Values estimated by a neural network for materials that may not exist (not calculations).

triclinic HfZr₃Be₄N₈ (space group P1̄, no. 2)
functional: ML-r2SCAN shifted to the HSE06 gap
direct absorption edge (α = 10 μm⁻¹): 3.5 eV

orthorhombic K₂NaGaO₃ (space group Cmme, no. 67), at 300 K
functional: ML-DFT (r2SCAN)
percentage contribution of four-phonon processes to the scattering of heat-carrying phonons: 17